crystal	space group	functional	estimated band gap [eV]
orthorhombic Ni₅Mg₁₄Ca₃O₂₂	Immm, #71	ML-HSE06	4.67